Rough figures, taken from calculations and perturbed at random

{"compound": "HfO2", "space_group": "Pca21", "system": "Y atom occupying a Hf lattice site neighboring an Y atom occupying a Hf lattice site", "method": "approximate HSE06", "remark": "the host may rearrange around Y_Hf–Y_Hf(+1)", "(0/1+) charge transition level above the VBM [eV]": 0.75}